Values estimated by a neural network for possibly hypothetical materials (not simulated directly):

Si$_{0.4375}$Ge$_{0.5}$Sn$_{0.0625}$/Si$_{0.90625}$Sn$_{0.09375}$ interface on Si(001); ML-HSE06 with spin–orbit coupling (remark: this method failed a lab check); conduction band offset E$_c$(second layer) − E$_c$(first layer): -0.20 eV